Estimates for ideal, clean interfaces

We ran ML-estimated r2SCAN+rVV10 on P42/mnm MgH2 (101) covered by P63/mmc Be (0001) (remark: this method failed a lab check: work of separation) and found that its work per unit area to separate the interface into two free surfaces is 1.11 J/m2.
When P-3m1 Sm2O2S (0001) covered by Fm-3m ZrN (100) is calculated with ML-estimated r2SCAN+rVV10 (remark: this method failed a lab check: work of separation), the work per unit area to separate the interface into two free surfaces is 1.88 J/m2.
When Pnma BaCl2 (001) covered by P63/mmc Tb (10-10) is calculated with ML-estimated r2SCAN+rVV10 (remark: this method failed a lab check: work of separation), the work per unit area to separate the interface into two free surfaces is 0.55 J/m2.
When Cc Cu2SiSe3 (010) covered by F-43m CdSe (110) is calculated with ML-estimated r2SCAN+rVV10, the work per unit area to separate the interface into two free surfaces is 0.37 J/m2.